Machine-learning estimates, not calculations

Cmcm HfSi$_2$(010) grown on P4$_2$/mnm SnO$_2$(100) was studied in ML-estimated r²SCAN+rVV10 (remark: this method failed a lab check: work of separation), where its work of separation equals 3.4 J/m².
P-3m1 CaMg2Sb2(0001) on R-3m Ba2PCl(0001) was studied in ML-estimated r²SCAN+rVV10, where its work of separation equals 0.5 J/m².
Im-3m Na(100) on Fm-3m Ni(111) was studied in ML-estimated r²SCAN+rVV10, where its work of separation equals 1.4 J/m².
Within ML-estimated r²SCAN+rVV10, Pm-3m NiAl(110) grown on Im-3m Cs(100) is found to have a work of separation of 1 J/m².
I4/m Zr$_5$Te$_4$(110) grown on R-3m NaLuS$_2$(10-14) was studied in ML-estimated r²SCAN+rVV10 (remark: this method failed a lab check: work of separation), where its work of separation equals 0.8 J/m².
Within ML-estimated r²SCAN+rVV10, Pm-3m LaSn3(110) on I-42d ZnSiAs2(110) (remark: this method failed a lab check: work of separation) is found to have a work of separation of 1.1 J/m².
Within ML-estimated r²SCAN+rVV10, Fd-3m Ti$_2$C(111) grown on Imm2 Cu$_2$GeTe$_3$(101) is found to have a work of separation of 3 J/m².
Within ML-estimated r²SCAN+rVV10, Pm-3m Ni3Si(111) on P63/mmc Tb(10-11) is found to have a work of separation of 3.4 J/m².
Fm-3m YH$_2$(111) grown on Im-3m Mo(100) was studied in ML-estimated r²SCAN+rVV10, where its work of separation equals 2.9 J/m².
Within ML-estimated r²SCAN+rVV10, C2/m TaAs$_2$(10-1) grown on F-43m BeS(111)B (remark: this method failed a lab check: work of separation) is found to have a work of separation of 0.6 J/m².
Within ML-estimated r²SCAN+rVV10, Pm-3m ScAl3(100) on Fm-3m Xe(100) (remark: this method failed a lab check: work of separation) is found to have a work of separation of 0.2 J/m².
Within ML-estimated r²SCAN+rVV10, B-terminated ReB$_2$(0001) with a Ta(110) overlayer (remark: this method has passed no lab check, and failed one on pairs that react) is found to have a work of separation of 5.3 J/m².
Within ML-estimated r²SCAN+rVV10, I-4 Ni$_3$P(100) grown on Fm-3m NbN(100) is found to have a work of separation of 3 J/m².
Pm-3m LaPd$_3$(100) grown on Pm-3m Ni$_3$Si(110) was studied in ML-estimated r²SCAN+rVV10, where its work of separation equals 3.6 J/m².
Within ML-estimated r²SCAN+rVV10, Im-3m Cs(110) grown on Pnma GdGaO$_3$(100) (remark: this method failed a lab check: work of separation) is found to have a work of separation of 0.8 J/m².
F-43m CdTe(100) grown on Pa-3 RuS$_2$(100) was studied in ML-estimated r²SCAN+rVV10, where its work of separation equals 0.5 J/m².